Estimated by a model fitted to DFT

formula; theory; remark; result
Nb3Si (100)/Cu2ZnGeS4 (001); ML-r2SCAN+rVV10; this method failed a lab check: work of separation; ideal work of separation (W_sep) 2.46 J/m²
LuS (100)/CdZnTe2 (100) [zincblende (110)]; ML-r2SCAN+rVV10; this method failed a lab check: work of separation; ideal work of separation (W_sep) 0.68 J/m²
Cs2SnCl6 (111)/CdP2 (100); ML-r2SCAN+rVV10; -; ideal work of separation (W_sep) 0.26 J/m²
Cd (10-10)/InP (110); ML-r2SCAN+rVV10; this method failed a lab check: work of separation; ideal work of separation (W_sep) 0.82 J/m²
Nb (110) deposited on YAlO3 (001); ML-r2SCAN+rVV10; this method failed a lab check: a work of adhesion's change between two substrates; separation work 2.08 J/m²
CoPt (100)/TaN (10-10) [P-6m2]; ML-r2SCAN+rVV10; -; ideal work of separation (W_sep) 2.8 J/m²
Cu2WS4 (001)/CuAlTe2 (001); ML-r2SCAN+rVV10; -; ideal work of separation (W_sep) 0.17 J/m²
TaB (010)/NbC (100); ML-r2SCAN+rVV10; -; ideal work of separation (W_sep) 6.18 J/m²
ZrSi (001)/ZrTe2 (0001); ML-r2SCAN+rVV10; -; ideal work of separation (W_sep) 1.03 J/m²
Fd-3m MgAl2O4(100) on Ibam SiSe2(110); ML-r2SCAN+rVV10; -; ideal work of separation (W_sep) 0.39 J/m²
Fm-3m MgSe(100) on I-4 Cu2ZnSnSe4(100); ML-r2SCAN+rVV10; -; ideal work of separation (W_sep) 0.39 J/m²
P63/m Ti3Se4(10-10) on P42/mnm CrO2(110); ML-r2SCAN+rVV10; -; ideal work of separation (W_sep) 2.35 J/m²
Ni3Si (100)/MgIn2S4 (100); ML-r2SCAN+rVV10; this method failed a lab check: work of separation; ideal work of separation (W_sep) 2.51 J/m²
HfB12 (111)/MoSe2 (0001); ML-r2SCAN+rVV10; this method failed a lab check: work of separation; ideal work of separation (W_sep) 0.58 J/m²
Pt2Ge (11-21)/Ru5Si3 (100); ML-r2SCAN+rVV10; -; ideal work of separation (W_sep) 3.88 J/m²
La2Si2O7 (001)/KMgF3 (100); ML-r2SCAN+rVV10; -; ideal work of separation (W_sep) 0.86 J/m²
MgWO4 (110)/BaBiO3 (10-1); ML-r2SCAN+rVV10; -; ideal work of separation (W_sep) 1.14 J/m²
RuIn3 (101)/LiZnP (110); ML-r2SCAN+rVV10; -; ideal work of separation (W_sep) 1.21 J/m²
LuIr2 (111)/NdPt2 (111); ML-r2SCAN+rVV10; -; ideal work of separation (W_sep) 4.72 J/m²
P63/mmc Ti(0001) on P63/mcm Y5Si3(0001); ML-r2SCAN+rVV10; -; ideal work of separation (W_sep) 3.03 J/m²
TaAs (103)/δ-NbN (100); ML-r2SCAN+rVV10; -; ideal work of separation (W_sep) 1.5 J/m²
I4mm Pb2ZrTiO6(100) [perovskite (110)] on Pnma LaScO3(100); ML-r2SCAN+rVV10; -; ideal work of separation (W_sep) 2.79 J/m²
Li3TaO4 (001)/CuRhO2 (01-12); ML-r2SCAN+rVV10; -; ideal work of separation (W_sep) 1.91 J/m²
Pt2Te3 (0001)/hexagonal CdS (0001)A; ML-r2SCAN+rVV10; this method failed a lab check: work of separation; ideal work of separation (W_sep) 0.35 J/m²
Ir (111) deposited on corundum-type Ga2O3 (11−20); ML-r2SCAN+rVV10; this method failed a lab check: a work of adhesion's change between two substrates; separation work 1.85 J/m²
Ru5Si3 (100)/AgScSe2 (10-12); ML-r2SCAN+rVV10; this method failed a lab check: work of separation; ideal work of separation (W_sep) 2.41 J/m²
I-42d CuGaSe2(101) on P42/mnm GeO2(110); ML-r2SCAN+rVV10; -; ideal work of separation (W_sep) 0.79 J/m²
P3m1 CuScS2(11-20) on F-43m NbRuSb(100); ML-r2SCAN+rVV10; -; ideal work of separation (W_sep) 1.88 J/m²
Bi (0001)/La2BiO2 (101); ML-r2SCAN+rVV10; -; ideal work of separation (W_sep) 0.59 J/m²
Fm-3m Rb2TeCl6(100) on R-3c TeO3(01-12); ML-r2SCAN+rVV10; -; ideal work of separation (W_sep) 0.46 J/m²
P63/m Si3N4(10-10) on Fdd2 Au2O3(110); ML-r2SCAN+rVV10; -; ideal work of separation (W_sep) 2.83 J/m²
CaZn2P2 (0001)/Ge2As2Te5 (0001); ML-r2SCAN+rVV10; -; ideal work of separation (W_sep) 0.53 J/m²